Estimates, from a fitted model

Each compound, then its ML-estimated bandgap [electron volts]
LiCdSb (P63mc): 0.62
Cu₀.₂₂Sb₁.₇₈S₃: 1.26
Li₂SMoO₆ (P2₁/c): 3.97
Cs₂SnI₅.₂Br₀.₈: 1.29
Sr₃Zr₂(SiO₄)₃: 5.62
neodymium lanthanum manganese oxide (Nd₂.₉La₀.₁MnO₇): 1.93
europium vanadium osmium oxide (Eu₁₀VOs₃O₂₄): 1.55
barium iridium oxide (Ba₃Ir₂O₇): 0.21
KGeBr₃: 2.93
Sb2S0.07Se2.93: 1.15
Ga₃Te₂.₂Se₀.₈: 1.55
RuTe1.98C0.02: 0.37
cesium silver zirconium sulfide (CsAgZrS₃): 1.80
yttrium indium oxide (Y₃In₅O₁₂): 3.75
lithium indium gallium sulfide (LiIn₀.₄Ga₀.₆S₂): 3.65
Al₀.₃Ga₀.₅₉As₀.₇P₀.₄₁: 1.72
CsCd₄In₀.₁₅Ga₄.₈₅Te₁₂: 1.64
Bi₀.₅Te₀.₅P₃Fe₃O₁₂: 2.40
NaAl₃As₂S₁₀: 2.65
tungsten molybdenum oxide (W₀.₅Mo₀.₅O₂): 0.91
KNb₃PdRu₂O₁₃: 1.15
cesium copper indium sulfide (Cs₀.₈Cu₀.₂In₅S₈): 1.94
ZnCd₂SnSeS₄: 2.33
Zn2BiNO2: 1.65